In0.6875Ga0.3125As–In0.5Al0.5As heterointerface, (001) orientation, at the in-plane lattice constant of GaAs
functional: ML-HSE06 + spin-orbit coupling
remark: this method failed a lab check
conduction band offset E_c(In0.5Al0.5As) − E_c(In0.6875Ga0.3125As): 0.65 eV

GaSb/Al0.5Ga0.5As0.25Sb0.75 on GaSb(001)
functional: ML-HSE06 + spin-orbit coupling
remark: this method failed a lab check
conduction band offset E_c(Al0.5Ga0.5As0.25Sb0.75) − E_c(GaSb): 0.21 eV

In0.8125Ga0.1875As–Al0.625Ga0.375As0.4375Sb0.5625 heterointerface, (001) orientation, at the in-plane lattice constant of In0.75Ga0.25P
functional: ML-HSE06 + spin-orbit coupling
remark: this method failed a lab check
conduction band offset E_c(Al0.625Ga0.375As0.4375Sb0.5625) − E_c(In0.8125Ga0.1875As): 1.01 eV

Al0.875Ga0.125As0.8125Sb0.1875/Al0.25Ga0.75As0.875P0.125 on GaAs(001)
functional: ML-HSE06 + spin-orbit coupling
remark: this method failed a lab check
conduction band offset E_c(Al0.25Ga0.75As0.875P0.125) − E_c(Al0.875Ga0.125As0.8125Sb0.1875): 0.15 eV

GaAs/In0.875Ga0.125As on GaAs(001)
functional: ML-HSE06 + spin-orbit coupling
remark: this method failed a lab check
conduction band offset E_c(In0.875Ga0.125As) − E_c(GaAs): -0.58 eV

Cd0.9375Mg0.0625S–In0.125Al0.0625Ga0.8125As heterointerface, (110) orientation, at the in-plane lattice constant of In0.625Ga0.375P
functional: ML-HSE06 + spin-orbit coupling
remark: this method failed a lab check
conduction band offset E_c(In0.125Al0.0625Ga0.8125As) − E_c(Cd0.9375Mg0.0625S): 0.31 eV

AlAs0.5625Sb0.4375/In0.25Al0.75As on AlAs0.375Sb0.625(001)
functional: ML-HSE06 + spin-orbit coupling
remark: this method failed a lab check
conduction band offset E_c(In0.25Al0.75As) − E_c(AlAs0.5625Sb0.4375): -0.07 eV

In0.1875Al0.8125N–Al0.6875Ga0.3125N heterointerface, (0001) orientation, at the in-plane lattice constant of GaN
functional: ML-HSE06 + spin-orbit coupling
remark: this method failed a lab check
conduction band offset E_c(Al0.6875Ga0.3125N) − E_c(In0.1875Al0.8125N): 0.53 eV